Machine-learning estimates:

When NiSe2O6F2 (P-3, #147) is calculated with ML-r²SCAN+U+rVV10, the hole eff. mass is 5.8 m0.
We ran ML-r2SCAN on MgBe2F6 (C2/c, #15) and found that its hole eff. mass is 10.4 m0.
When Sr2LuTaO6 (P21/c) is calculated with ML-r2SCAN, the hole eff. mass is 4.2 m0.
We ran ML-r2SCAN on Ni8O7 (Fm-3m) and found that its hole eff. mass is 3.5 m0.
We ran ML-r2SCAN on LaInS3 (R-3c, #167) and found that its hole eff. mass is 0.87 m0.
We ran ML-r²SCAN+rVV10 on ordered ZnSe0.2S0.8 (R3m, #160) and found that its hole eff. mass is 0.82 m0.
When ZnAlH4·H2O (P2_1/c, #14) is calculated with ML-r²SCAN+rVV10, the hole eff. mass is 1.67 m0.
We ran ML-r²SCAN+rVV10 on K2CuMoSe4 (Fddd, #70) and found that its hole eff. mass is 3.3 m0.
We ran ML-r²SCAN+rVV10 on YGaCl4 (C2/m, #12) and found that its hole eff. mass is 1.03 m0.
When C5H5Sr5O2 (P-1, #2) is calculated with ML-r²SCAN+rVV10, the hole eff. mass is 3.4 m0.
We ran ML-r2SCAN on Na2InTlF6 (R3, #146) and found that its hole eff. mass is 4.9 m0.
When Ca2CoNbO6 (P2_1/c, #14) is calculated with ML-r²SCAN+U, the hole eff. mass is 6.0 m0.
We ran ML-r²SCAN+rVV10 on NaLiCaCl4 (P-1, #2) and found that its hole eff. mass is 3.6 m0.
When KLiGeTeO6 (P1) is calculated with ML-r2SCAN, the hole eff. mass is 10.7 m0.
When CaAgAs (P63/mmc) is calculated with ML-r2SCAN, the hole eff. mass is 0.152 m0.
When Ni2PbO4 (P-1, #2) is calculated with ML-r²SCAN+U, the hole eff. mass is 2.52 m0.
When HfGe2Se6 (P2/m, #10) is calculated with ML-r²SCAN+rVV10, the hole eff. mass is 0.74 m0.
When RbK2CdH5 (I4/mcm, #140) is calculated with ML-r2SCAN, the hole eff. mass is 1.38 m0.
We ran ML-r²SCAN+rVV10 on BaLaO2Cl (P4mm, #99) and found that its hole eff. mass is 2.60 m0.
We ran ML-r2SCAN on Cr3O8 (P-3, #147) and found that its hole eff. mass is 8.6 m0.
When ordered SnSe0.25S0.75 (Pm, #6) is calculated with ML-r²SCAN+rVV10, the hole eff. mass is 0.45 m0.
We ran ML-r²SCAN+rVV10 on Mg4ON2 (R3m, #160) and found that its hole eff. mass is 2.40 m0.
We ran ML-r²SCAN+U on ZnMgPdO4 (P2_12_12, #18) and found that its hole eff. mass is 3.5 m0.
We ran ML-r²SCAN+U on V3O6(AsO4) (P-4, #81) and found that its hole eff. mass is 3.7 m0.